Calculated results with some random noise added

{"formula": "bulk 2H-WSe2", "case": "vacant W site", "xc": "approximate HSE06", "(-2/-3) level measured from the valence band maximum [eV]": 0.88}
{"formula": "wurtzite AlN", "case": "-2 state of Sn_Al–V_Al pair", "xc": "approximate HSE06", "hopping barrier for long-range diffusion (within the (0 0 1) plane) [eV]": 2.65}
{"formula": "4H-SiC", "case": "substitutional Sc on the Si site paired with one Mg atom in place of a host Si atom at nearest-neighbour distance", "xc": "approximate HSE06", "location of ε(-1/-2) above the valence band edge [eV]": 0.9}
{"formula": "zinc-blende SiGe", "sg": "F-43m", "case": "As_Si-H_i pair, an ordered alloy", "xc": "approximate HSE06", "remark": "As_Si–H_i(0) can rearrange into a lower defect; As_Si–H_i can rearrange into a lower defect", "binding energy with pair and constituents neutral [eV]": 1.17}
{"formula": "monoclinic HfO2", "sg": "P21/c", "case": "Ca_Hf-Y_Hf pair", "xc": "approximate HSE06", "remark": "the host may rearrange around Ca_Hf–Y_Hf(0); the host may rearrange around Ca_Hf(0)", "binding energy (positive if they attract) (between neutral defects) [eV]": 0.83}
{"formula": "diamond", "case": "beryllium at a carbon site next to silicon substituting for carbon", "xc": "approximate HSE06", "position of the 0/-1 level above the VBM [eV]": 4.11}
{"formula": "tetragonal SrTiO3", "case": "F at an O site paired with a Ti vacancy", "xc": "approximate HSE06", "remark": "sensitive to the host's soft mode; the perfect host can distort, which the reference lacks; the host may rearrange around F_O–v_Ti(+1); F_O–v_Ti can rearrange into a lower defect", "+1/-3 level, VBM-referenced [eV]": 0.87}
{"formula": "bixbyite In2O3", "case": "N_O-Zn_In complex", "xc": "approximate HSE06", "remark": "N_O(+5) may not be converged; the host may rearrange around Zn_In(+1)", "binding energy (positive if they attract) (Fermi level at the host's own trapped hole's level) [eV]": 2.18}
{"formula": "beta-Ga2O3", "sg": "C2/m", "case": "Fe on Ga's site next to interstitial H", "xc": "approximate HSE06", "binding energy with pair and constituents neutral [eV]": 0.54}
{"formula": "beta-Si3N4", "sg": "P63/m", "case": "vacancy left by a missing N atom with substitutional B on the Si site as its nearest neighbour", "xc": "approximate HSE06", "thermodynamic charge transition level (+2/0) from the valence band [eV]": 0.96}
{"formula": "Hf0.5Zr0.5O2 in hafnia's polar orthorhombic form, with Hf and Zr in alternate (001) planes", "case": "F_O-Sr_Hf complex", "xc": "approximate HSE06", "energy lowering upon pairing, F_O(-1) + Sr_Hf(-2) → F_O–Sr_Hf(-3) [eV]": 0.65}
{"formula": "cuprite (Cu2O)", "case": "V_Cu vacancy beside substitutional N on the O sublattice", "xc": "approximate HSE06", "remark": "the host may rearrange around v_Cu(0)", "binding energy (attraction positive) for N_O(0) + v_Cu(0) → N_O–v_Cu(0) [eV]": 0.01}
{"formula": "bixbyite Y2O3", "case": "V_O vacancy paired with the yttrium vacancy", "xc": "approximate HSE06", "transition level above valence band (-2/-3) [eV]": 5.21}
{"formula": "silicon", "case": "Pt-on-Si substitution with one Sn atom in place of a host Si atom as its nearest neighbour", "xc": "approximate HSE06", "transition level for +2/+1 relative to the VBM [eV]": -0.24}
{"formula": "zinc-blende BAs", "case": "complex of an As_B substitution and As substituting for B", "xc": "approximate HSE06", "ε(+1/0) referenced to the valence band edge [eV]": 1.02}
{"formula": "zinc-blende InP", "sg": "F-43m", "case": "N on P's site next to a vacancy of In", "xc": "approximate HSE06", "remark": "N_P–v_In(+3) can rearrange into a lower defect; the host may rearrange around N_P–v_In(+3); N_P–v_In(+1) can rearrange into a lower defect; the host may rearrange around N_P–v_In(+1); N_P–v_In can rearrange into a lower defect", "distance of the +3/+1 level below the conduction band [eV]": 1.08}
{"formula": "α-quartz SiO2", "sg": "P3221", "case": "Al on Si's site next to Ge on Si's site", "xc": "approximate HSE06", "neutral binding energy [eV]": 0.21}
{"formula": "theta-Al2O3", "sg": "C2/m", "case": "N_O substitutional defect paired with the Hf_Al substitutional defect at nearest-neighbour distance", "xc": "approximate HSE06", "binding energy (positive if they attract) (Fermi level at mid-gap) [eV]": 1.04}
{"formula": "h-BN", "case": "vacancy of B next to a vacancy of N", "xc": "approximate HSE06", "remark": "the host may rearrange around v_B–v_N(-2)", "thermodynamic charge transition level (-1/-2) from the valence band [eV]": 3.79}
{"formula": "rock-salt MgO", "case": "C_O–V_O complex in the 0 charge state, unpaired electrons: 2", "xc": "approximate HSE06", "remark": "If the spin changes on the way, to 0 unpaired electrons, the barrier in r2SCAN could be as low as 3.45 eV; If the spin changes on the way, to 0 unpaired electrons, the barrier in HSE06 could be as low as 3.22 eV", "migration energy (in all three dimensions) [eV]": 4.02}
{"formula": "zinc-blende GaP", "sg": "F-43m", "case": "substitutional Mg on the Ga sublattice paired with Te replacing a P atom", "xc": "approximate HSE06", "binding energy (positive if they attract) (between neutral defects) [eV]": 2.57}
{"formula": "monoclinic zirconia", "case": "vanadium interstitial migration, +2 charge state, unpaired electrons: 3", "xc": "approximate r²SCAN", "migration barrier (along [1 0 1]) [eV]": 2.16}
{"formula": "wurtzite GaN", "case": "interstitial F next to interstitial F", "xc": "approximate HSE06", "remark": "the host may rearrange around F_i–F_i(+2); a lower state of F_i–F_i(+2) may be missing; F_i can rearrange into a lower defect", "binding energy (positive if they attract) (F_i(+1) + F_i(+1) → F_i–F_i(+2)) [eV]": 4.13}
{"formula": "LaAlO3", "sg": "R-3c", "case": "Cl_O bound to a nearest-neighbour O vacancy carrying total charge +1, rhombohedral", "xc": "approximate r2SCAN", "remark": "The final single points moved r2SCAN's barrier by +0.20 eV, so it depends on the k-points, or on which electronic state a run finds", "migration barrier (at least along [1 1 0]) [eV]": 3.48}